A fitted model's guesses for known or invented materials (not calculations)

| crystal | functional | shortest film–substrate distance [Å] |
|---|---|---|
| PtIn₂(111)/Sr₂Si(001) interface | ML-r²SCAN+rVV10 | 2.58 |
| RbI(100)/TiAlN₂(001) [rock salt (100)] interface | ML-r²SCAN+rVV10 | 3.13 |
| R-3 MgPdF6(0001) on I41/amd HfSiO4(100) | ML-r²SCAN+rVV10 | 1.98 |
| rhombohedral Al₂O₃(0001)/Ru₇B₃(101̄0) interface | ML-r²SCAN+rVV10 | 1.99 |
| Ta(110)/InGaP₂(100) [zincblende (110)] interface | ML-r²SCAN+rVV10 | 2.43 |
| P-6m2 TaN(10-10) on I4/mmm Ba2ZrO4(001) | ML-r²SCAN+rVV10 | 2.40 |
| CsCl(110)/GdAlO₃(001) interface | ML-r²SCAN+rVV10 | 2.73 |
| Na₂S(111)/LaZn(110) interface | ML-r²SCAN+rVV10 | 2.75 |